compound & symmetry & functional & remark & result \\
\hline
Pr$_{0.7}$Al$_{0.3}$O$_{1.5}$/SiGe$_{3}$ gate stack & - & ML-r2SCAN with hybrid band edges & a learned potential made the glass; this method failed a lab check; 4f levels left out & conduction band offset (insulator relative to the semiconductor) 2.6 eV \\
Fe(110) on a KTaO$_{3}$(110) (cubic perovskite structure) substrate & - & ML-r2SCAN+rVV10 with HSE06 band edges & - & E$_{c}$ − E$_{F}$ at the interface -0.3 eV \\
Cu(001) on a WSi-terminated W$_{5}$Si$_{3}$(110) (W5Si3 structure) substrate & - & ML-r2SCAN+rVV10 & this method failed a lab check & work of separation (WoS) 3.9 J/m² \\
Nb3InAg5SnS10 & Pmn21 & ML-r2SCAN+rVV10 & - & estimated E$_{gap}$ 0.0 eV \\